Estimates, from a fitted model

Columns: ML-estimated band-gap energy [electron-volts]; ML-estimated heat conductivity [W m⁻¹ K⁻¹]; ML-estimated formation enthalpy [eV/atom]
Cr5TlO8 = 2.19 3.7 -2.16
Ga$_{16}$Cd$_{3}$P$_{6}$Se$_{18}$ = 2.22 2.0 -0.71
Rb1.5Y0.5PdC2 = 2.45 2.4 -0.16
Zn0.8Cd0.2Ga2S4 = 3.51 3.4 -0.95
HCl$_{0.2}$O$_{1.8}$Tb = 5.22 1.8 -2.82
Fe$_{3}$Nb$_{2}$S$_{8}$ = 0.65 2.7 -0.85
La$_{0.96}$Ba$_{0.75}$Fe$_{0.25}$O$_{3}$ = 2.01 1.7 -3.13
Ag0.39Cs0.26Bi0.45I2 = 1.71 0.20 -0.62